Ga0.75Al0.25As/Al0.625Ga0.375As0.75Sb0.25 heterostructure on a (001) InP substrate by ML-HSE06 + SOC (remark: this method failed a lab check) -> band offset VBM(Al0.25Ga0.75As) − VBM(Al0.625Ga0.375As0.75Sb0.25) 0.04 eV
In0.875Ga0.125As/In0.1875Al0.8125Sb on InP(001) by ML-HSE06 + SOC (remark: this method failed a lab check) -> band offset VBM(In0.875Ga0.125As) − VBM(In0.1875Al0.8125Sb) -0.49 eV
Al0.875Ga0.125P0.125Sb0.875/Ga0.125In0.875As heterostructure on a (001) InAs substrate by ML-HSE06 + SOC (remark: this method failed a lab check) -> band offset VBM(Al0.875Ga0.125P0.125Sb0.875) − VBM(In0.875Ga0.125As) 0.15 eV
Hg0.0625Cd0.5Mg0.4375S0.125Se0.75Te0.125/In0.3125Al0.25Ga0.4375As on GaAs(001) by ML-HSE06 + SOC (remark: this method failed a lab check) -> band offset VBM(Hg0.0625Cd0.5Mg0.4375S0.125Se0.75Te0.125) − VBM(In0.3125Al0.25Ga0.4375As) -0.72 eV
Ga0.5625Al0.4375As/Hg0.1875Zn0.1875Mg0.625S heterostructure on a (001) GaAs0.8125P0.1875 substrate by ML-HSE06 + SOC (remark: this method failed a lab check) -> band offset VBM(Al0.4375Ga0.5625As) − VBM(Hg0.1875Zn0.1875Mg0.625S) 1.66 eV
In0.1875Al0.6875Ga0.125P/Al0.375Ga0.625As0.75P0.25 heterostructure on a (001) GaAs substrate by ML-HSE06 + SOC (remark: this method failed a lab check) -> band offset VBM(In0.1875Al0.6875Ga0.125P) − VBM(Al0.375Ga0.625As0.75P0.25) -0.49 eV
Zn0.9375Cd0.0625Se/AlAs0.875P0.125 on In0.25Ga0.75As(001) by ML-HSE06 + SOC (remark: this method failed a lab check) -> band offset VBM(Zn0.9375Cd0.0625Se) − VBM(AlAs0.875P0.125) -0.41 eV
In0.375Ga0.625As0.3125Sb0.6875/GaAs on GaAs(001) by ML-HSE06 + SOC (remark: this method failed a lab check) -> band offset VBM(In0.375Ga0.625As0.3125Sb0.6875) − VBM(GaAs) 1.01 eV
GaP0.0625As0.9375/Si heterostructure on a (001) Si0.5Ge0.5 substrate by ML-HSE06 + SOC (remark: this method failed a lab check) -> band offset VBM(GaAs0.9375P0.0625) − VBM(Si) 0.26 eV
CdO/Al0.75In0.25N heterostructure on a (0001) GaN substrate by ML-HSE06 + SOC (remark: this method failed a lab check) -> band offset VBM(CdO) − VBM(In0.25Al0.75N) 0.59 eV
AlAs0.375Sb0.625/In0.375Al0.625As0.4375Sb0.5625 on GaSb(001) by ML-HSE06 + SOC (remark: this method failed a lab check) -> band offset VBM(AlAs0.375Sb0.625) − VBM(In0.375Al0.625As0.4375Sb0.5625) -0.06 eV
In0.0625Ga0.9375As0.125Sb0.875/In0.4375Al0.5625As0.5625Sb0.4375 heterostructure on a (001) GaSb substrate by ML-HSE06 + SOC (remark: this method failed a lab check) -> band offset VBM(In0.0625Ga0.9375As0.125Sb0.875) − VBM(In0.4375Al0.5625As0.5625Sb0.4375) 0.49 eV
In0.3125Al0.6875N/In0.375Al0.1875Ga0.4375N on AlN(0001) by ML-HSE06 + SOC (remark: this method failed a lab check) -> band offset VBM(In0.3125Al0.6875N) − VBM(In0.375Al0.1875Ga0.4375N) -0.27 eV
AlP0.0625As0.9375/Al0.5Ga0.5As0.5625Sb0.4375 heterostructure on a (001) InAs substrate by ML-HSE06 + SOC (remark: this method failed a lab check) -> band offset VBM(AlAs0.9375P0.0625) − VBM(Al0.5Ga0.5As0.5625Sb0.4375) -0.46 eV
AlAs0.625Sb0.375/In0.625Al0.25Ga0.125As0.6875Sb0.3125 on GaSb(001) by ML-HSE06 + SOC (remark: this method failed a lab check) -> band offset VBM(AlAs0.625Sb0.375) − VBM(In0.625Al0.25Ga0.125As0.6875Sb0.3125) -0.14 eV
Al0.75In0.25N/Ga0.75Al0.25N heterostructure on a (10−10) AlN substrate by ML-HSE06 + SOC (remark: this method failed a lab check) -> band offset VBM(In0.25Al0.75N) − VBM(Al0.25Ga0.75N) 0.00 eV